Estimates, from a fitted model

ML-estimated band gap [electronvolts]
BBiS3: 1.8
Cd2Sn0.71Si0.29: 0.27
Al4S5: 2.6
ZnH4C2Br2N4: 4.6
Ni3AsS4 (Pmn21, no. 31): 0.64
HgRb4I6 (P4/mnc, no. 128): 3.1
SrK4Ge3O9: 4.6
CoSi3P0.9As2.1: 1.2
Ca2Ba3Si2As6: 1.0
GaCuAgHgSe4 (I-4): 0.8
Te0.99Pb0.01: 0.38
Cd0.7Mg0.3Se: 2.5
Sn0.08Ge0.92Te: 0.63
Nb3S10Cl3: 1.5
FeCs2I5: 2.1
Ag6SbSe5Br (F-43m): 1.0